These calculated values have been blurred a little, so none is exact

Mg on Hf's site in monoclinic HfO2 was studied in approximate HSE06 (remark: the host may rearrange around Mg_Hf(+1)), where its ε(+1/0) above the valence band maximum equals 0.45 eV.